Estimates from a network trained on simulations for real and hypothetical materials (not simulated directly):

| Compound | Space group | Functional | ΔEf [eV per atom] |
|---|---|---|---|
| Ba4AgBi | C2/c | ML-r²SCAN | -0.5 |